{"compound": "cubic dicobalt arsenide", "space_group": "Fm3̄m, cubic", "system": "pair of As_Co and Co_As antisite defects, charge: 0", "method": "ML-DFT-r2SCAN", "antisite pair formation energy (nearby sites) [eV]": 4.06}
{"compound": "monoclinic Pb₂As₃O₆Br", "space_group": "P2₁/m, monoclinic", "system": "(102) slab, from the bulk band edges", "method": "ML-DFT-r2SCAN", "VBM depth below vacuum [eV]": 6.12}
{"compound": "Hf₂N₂S(0001) on a SrMg₂Bi₂(0001) substrate", "method": "ML-r²SCAN+rVV10 with HSE06 band edges", "valence band lineup (film measured from the substrate) [eV]": -1.95}
{"compound": "amorphous As62Ge38 oxide", "method": "ML-r²SCAN+rVV10", "remark": "a learned potential made the glass", "density ρ [g/cm^3]": 3.97}
{"compound": "orthorhombic TiAu₆Al₂", "space_group": "Fmmm, orthorhombic", "method": "ML-DFT-r2SCAN", "bulk elastic modulus [GPa]": 148}
{"compound": "GaSb/Al0.8125Ga0.1875As0.0625Sb0.9375 on GaSb(001)", "method": "ML-HSE06+SOC", "remark": "this method failed a lab check", "conduction band lineup (second layer measured from the first layer) [eV]": 0.44}
{"compound": "orthorhombic Nb₄RuIr₃", "space_group": "Pmmm, orthorhombic", "method": "ML-DFT-r2SCAN", "predicted energy gap [eV]": 0.00}
{"compound": "Ag(110)/1L BiOI junction", "method": "ML-r²SCAN+rVV10 with HSE06 band edges", "remark": "this method failed a lab check", "n-type Schottky barrier height [eV]": -0.61}
{"compound": "amorphous Ta94Bi6 oxide", "method": "ML-r²SCAN+rVV10", "remark": "a learned potential made the glass", "ΔEf [eV atom⁻¹]": -2.96}
{"compound": "tetragonal ScPd₂Cu", "space_group": "P4/mmm, tetragonal", "method": "ML-DFT-HSE06", "predicted energy gap [eV]": 0.00}
{"compound": "SrHfWO6", "space_group": "P-31c", "method": "ML-DFT-HSE06", "ion-clamped dielectric constant": 3.68}
{"compound": "K₃Sb(0001) on a hexagonal MoS₂(0001) substrate", "method": "ML-r²SCAN+rVV10 with HSE06 band edges", "valence band lineup (film measured from the substrate) [eV]": 0.95}
{"compound": "monoclinic BeMnAlBO₆", "space_group": "P2₁/c, monoclinic", "system": "(001) slab, from the bulk band edges", "method": "ML-DFT-HSE06", "VBM depth below vacuum [eV]": 8.92}
{"compound": "IrO₂(110)/1L h-BN junction", "method": "ML-r²SCAN+rVV10", "unrelaxed W_sep [J/m^2]": 0.70}
{"compound": "Si-doped Co at 750 K", "method": "ML-DFT-r2SCAN", "grain-boundary segregation free energy ΔG_seg [eV]": -0.28}
{"compound": "Cmcm SrSn(010) on R-3c Ga2O3(0001)", "method": "ML-r²SCAN+rVV10", "remark": "this method failed a lab check", "work of separation [J/m^2]": 1.77}
{"compound": "tetragonal RuPd₄", "space_group": "I4/m, tetragonal", "system": "neutral vacancy on the Pd sublattice (V_Pd), Pd-rich growth conditions", "method": "ML-DFT-r2SCAN", "E_f [eV]": 1.36}
{"compound": "F-43m GaSb(110) on I-42d CaGeN2(100)", "method": "ML-r²SCAN+rVV10 with HSE06 band edges", "valence band lineup (film measured from the substrate) [eV]": 1.69}
{"compound": "Pt3Lu on amorphous ZrO2 with 2 O/nm² between them", "method": "ML-DFT-r2SCAN", "remark": "a learned potential made the glass; this method failed a lab check", "eWF [eV]": 4.69}
{"compound": "tetragonal NiPtNbO₆", "space_group": "P4₂nm, tetragonal", "method": "ML-r²SCAN+U", "remark": "without LO-TO splitting", "highest phonon wavenumber at q = 0 (without LO–TO splitting) [cm^-1]": 782}
{"compound": "tetragonal NbNi₂Zn₃", "space_group": "P4/mmm, tetragonal", "method": "ML-DFT-r2SCAN", "ΔEf [eV atom⁻¹]": -0.20}
{"compound": "monoclinic CaGeSe₂", "space_group": "C2/c, monoclinic", "method": "ML-r²SCAN+rVV10", "directionally averaged lattice thermal conductivity κl at room temperature for a monoisotopic composition (Peierls–Boltzmann equation, r2SCAN) [W/(m·K)]": 1.88}
{"compound": "monolayer PbI2 on 1T-TaSe2", "method": "ML-r²SCAN+rVV10", "unrelaxed W_sep [J/m^2]": 0.21}
{"compound": "NbPt₂/β-Ga₂O₃(100) stack", "method": "ML-r²SCAN with HSE06 band edges", "remark": "this method failed a lab check", "n-type Schottky barrier height [eV]": 0.62}